# ML estimates for possibly hypothetical materials (not first-principles results)

ML-r2SCAN+rVV10 shifted to the HSE06 gap run on UTa2OTe6Cl6 (space group P-1, #2) finished: photon energy hν at the 10 per micron onset of direct absorption = 2.1 eV